K₄P₂O₇ (P1̄), at 300 kelvin
functional: ML-r²SCAN
lattice thermal conductivity κ_L for 100 nm grains: 0.73 W/m-K

SrCaZn2Sn4 (I4mm)
functional: ML-r2SCAN+rVV10
dip reflectance: 51.6 %

GaInPt (F4̄3m)
functional: ML-r²SCAN
reflectance trough wavelength: 472 nm

Ag₆Pd₂Zr (C2/m)
functional: ML-r²SCAN
remark: probably metallic, and in good metals electrons carry most of the heat
κ_ph,min: 0.674 W/m-K

Fe₃Mn₂Sb₂P₂ (C2/m)
functional: ML-r²SCAN
bare intraband plasma frequency ħω_p: 2.44 eV

Sr3CaNb2O9 (Aem2)
functional: ML-r²SCAN
max. piezo charge constant d (shear mode): 14.9 pC/N

Th8Ta4NiRhC8 (F-43m)
functional: ML-r²SCAN
largest atomic magnetic moment: 0.186 μ_B

GaCo₃Mg₂ (P6₃/mmc)
functional: ML-r²SCAN
figure of merit ρ_0λ: 19.1 ×10⁻¹⁶ Ω m²

RbNa3Li12Ge4O16 (I4/m)
functional: ML-r²SCAN
phonon contribution to the Helmholtz free energy (T = 50 K): 70.3 meV atom⁻¹

Zr2Ni2P3 (C2/m)
functional: ML-r²SCAN
optical reflectivity R at 633 nm: 49.0 %

PbRb₂P₂O₇ (C2/c)
functional: ML-r2SCAN shifted to the HSE06 gap with spin–orbit coupling
n_c(589 nm): 1.74

HfTi6Bi (Amm2)
functional: ML-r²SCAN
percentage of solar radiation absorbed by an opaque slab: 42.2 %

Pd₆Ag₃Cu₂Al (R3m)
functional: ML-r²SCAN
universal anisotropy: 1.73

Pd₆La₂SiB (R3̄m)
functional: ML-r²SCAN
elastic constant C13: 103 GPa

BiZn₂AgTe₄ (I4̄2m), point defect V_{Te}, in the growth regime where the defect forms most readily
functional: ML-r2SCAN+rVV10 with HSE06 band edges
remark: further charges may be stable
charge-state 0 formation energy (E_F at the VB maximum): 1.83 eV

BaLaK2 (Pmn21)
functional: ML-r²SCAN
elastic constant C66: 3.6 GPa